{"compound": "film of Zr (0001) on Li2CO3 (001) (zabuyelite structure)", "method": "ML-r2SCAN+rVV10", "remark": "this method failed a lab check", "ideal work of separation (W_sep) [J/m^2]": 0.87}